Surrogate-model predictions

tetragonal AgGaSe2(101) on top of orthorhombic BaTiO3(100)
functional: surrogate r²SCAN+rVV10
work of separation per unit area: 0.45 J m⁻²

tetragonal MnIr(110) on top of cubic LaRh2(110)
functional: surrogate r²SCAN+rVV10
work of separation per unit area: 3.79 J m⁻²

Pm-3m TiRu(111) on P4/nmm SnO(001)
functional: surrogate r²SCAN+rVV10
remark: this method failed a lab check: work of separation
work of separation per unit area: 1.98 J m⁻²

rock-salt TbTe(100) on top of tetragonal Ta4N5(001)
functional: surrogate r²SCAN+rVV10
work of separation per unit area: 1.3 J m⁻²

V(110)/Mg-terminated cubic perovskite-structured KMgF3(001)
functional: surrogate r²SCAN+rVV10
remark: this method failed a lab check: a work of adhesion's change between two substrates
interface separation energy: 0.62 J m⁻²

TiAl(101)/TiO2-terminated cubic perovskite-structured BaTiO3(001)
functional: surrogate r²SCAN+rVV10
remark: this method failed a lab check: a work of adhesion's change between two substrates
interface separation energy: 2.32 J m⁻²

trigonal Zr5Te6(11-20) on top of hexagonal Ti5Si3(10-10)
functional: surrogate r²SCAN+rVV10
work of separation per unit area: 2.7 J m⁻²

I4/mmm ZrH2(101) on P42/nmc Nb4O5(201)
functional: surrogate r²SCAN+rVV10
work of separation per unit area: 2.55 J m⁻²

tetragonal MgH2(110) on top of cubic ZrO2(111)
functional: surrogate r²SCAN+rVV10
work of separation per unit area: 1.03 J m⁻²

monoclinic Ir4Si5(001) on top of marcasite-type CuSe2(010)
functional: surrogate r²SCAN+rVV10
work of separation per unit area: 1.49 J m⁻²

P-421c Pd4Se(001) on Pm-3m NbIr3(110)
functional: surrogate r²SCAN+rVV10
work of separation per unit area: 4.85 J m⁻²

cubic ZrN(100) on top of tetragonal Mo2B(101)
functional: surrogate r²SCAN+rVV10
work of separation per unit area: 3.33 J m⁻²

Pd(111)/fluorite-structured CdF2(111)
functional: surrogate r²SCAN+rVV10
remark: this method failed a lab check: a work of adhesion's change between two substrates
interface separation energy: 0.89 J m⁻²

Pm-3m YAg(100) on Fm-3m Au(111)
functional: surrogate r²SCAN+rVV10
work of separation per unit area: 3.58 J m⁻²

rhombohedral RbHoS2(0001) on top of trigonal BiPO4(0001)
functional: surrogate r²SCAN+rVV10
work of separation per unit area: 0.44 J m⁻²

Pnnm OsSb2(010) on P-31m BaSb2O6(11-20)
functional: surrogate r²SCAN+rVV10
work of separation per unit area: 1.15 J m⁻²

monoclinic MoO2(010) on top of cubic SrTl(110)
functional: surrogate r²SCAN+rVV10
work of separation per unit area: 1.48 J m⁻²

cubic PbTe(110) on top of half-Heusler HoNiSb(110)
functional: surrogate r²SCAN+rVV10
work of separation per unit area: 1.61 J m⁻²

AlB2-type YSi2(10-10) on top of hcp Os(0001)
functional: surrogate r²SCAN+rVV10
work of separation per unit area: 3.9 J m⁻²

hexagonal Co(10-11) on top of L10 MnPt(101)
functional: surrogate r²SCAN+rVV10
work of separation per unit area: 4.06 J m⁻²

trigonal Ti6O(0001) on top of rocksaline MgMoN2(0001)
functional: surrogate r²SCAN+rVV10
remark: this method failed a lab check: work of separation
work of separation per unit area: 2.26 J m⁻²

Pm-3m SrZrO3(100) on P63/mmc LaSeF(10-10)
functional: surrogate r²SCAN+rVV10
work of separation per unit area: 1.21 J m⁻²

AlB2-type ThNi2(0001) on top of cubic ZnSe(111)B
functional: surrogate r²SCAN+rVV10
remark: this method failed a lab check: work of separation
work of separation per unit area: 2.07 J m⁻²

L12 ThRh3(100) on top of tetragonal LiOH(001)
functional: surrogate r²SCAN+rVV10
remark: this method failed a lab check: work of separation
work of separation per unit area: 0.61 J m⁻²

Pmn21 Ag3PS4(100) on F-43m ScAuSn(110)
functional: surrogate r²SCAN+rVV10
work of separation per unit area: 1.52 J m⁻²

Ce(001)/TiSi2(001) (C49 type)
functional: surrogate r²SCAN+rVV10
remark: this method has passed no lab check, and failed one on pairs that react
interface separation energy: 2.68 J m⁻²

R-3m B6O(01-12) on Cmcm Ta3N5(110)
functional: surrogate r²SCAN+rVV10
work of separation per unit area: 2.22 J m⁻²

C15 LuIr2(111) on top of MAX-phase Ti2GaN(0001)
functional: surrogate r²SCAN+rVV10
work of separation per unit area: 5.88 J m⁻²

orthorhombic InSbS3(001) on top of tetragonal InGaSb2(100) [zincblende (110)]
functional: surrogate r²SCAN+rVV10
work of separation per unit area: 0.28 J m⁻²

L21 Co2FeAl(110) on top of β-YSF(10-10)
functional: surrogate r²SCAN+rVV10
remark: this method failed a lab check: work of separation
work of separation per unit area: 1.37 J m⁻²

rock-salt InTe(111) on top of hexagonal ZrNi3(0001)
functional: surrogate r²SCAN+rVV10
work of separation per unit area: 2.07 J m⁻²

cubic SrMg(100) on top of orthorhombic YSi(010)
functional: surrogate r²SCAN+rVV10
work of separation per unit area: 1.52 J m⁻²